| crystal | space group | theory | remark | result |
|---|---|---|---|---|
| a-ZrO2 covered by Al3Tc | - | ML-r2SCAN meta-GGA | a learned potential made the glass; this method failed a lab check | effective work function 3.66 eV |
| CrC2 | No. 123 | ML-r2SCAN meta-GGA | - | mean linear CTE at 300 K 5.6 ppm/K |
| a-HfSiO4 covered by antimony, interfacial oxygen 7 nm⁻² | - | ML-r2SCAN meta-GGA | a learned potential made the glass | ideal work of separation with unrelaxed surfaces 1.49 J m⁻² |
| MgAl2Se4 homobilayer | - | ML-r²SCAN+rVV10 | this method failed a lab check | ideal work of separation 0.234 J m⁻² |